Machine-learning estimates, not calculations

Formula & Space group & System & Method & Result \\
\hline
gallium mononitride (GaN) & - & Lu-for-Ga substitution neighboring a native N interstitial (Lu_Ga–N_i) & ML-HSE06 & E_bind (positive means attraction) for Lu_Ga⁰ + N_i⁻¹ ⇌ (Lu_Ga–N_i)⁻¹ 0.59 eV \\
sapphire (aluminum(III) oxide) & - & Si-for-Al substitution neighboring a Fe interstitial defect (Si_Al–Fe_i) & ML-estimated HSE06 & E_bind (positive means attraction) for Fermi energy at the valence band edge -1.16 eV \\
zircon-type ZrSiO4 & - & interstitial Ni diffusion, 3+ charge state & ML-estimated r2SCAN & migration barrier 0.61 eV \\
4H-carborundum & - & B-for-C substitution neighboring a Co interstitial defect (B_C–Co_i) & surrogate HSE06 & E_bind (positive means attraction) for B_C⁻¹ + Co_i⁺¹ ⇌ (B_C–Co_i)⁰ 1.09 eV \\
zinc monoxide (ZnO) & - & interstitial Ti diffusion, 2+ charge state & ML-r2SCAN & migration barrier 1.13 eV \\
cubic yttrium sesquioxide & Ia-3 & Sb-for-Y substitution neighboring a Mn interstitial defect (Sb_Y–Mn_i) & ML-HSE06 & E_bind (positive means attraction) for Sb_Y⁺² + Mn_i⁺² ⇌ (Sb_Y–Mn_i)⁺⁴ -0.82 eV \\
bixbyite diindium trioxide & - & interstitial Ti diffusion, 2+ charge state & estimated r2SCAN & migration barrier 1.6 eV \\
zincblende boron nitride & - & interstitial Be diffusion, neutral charge state & ML-HSE06 & migration barrier 1.53 eV \\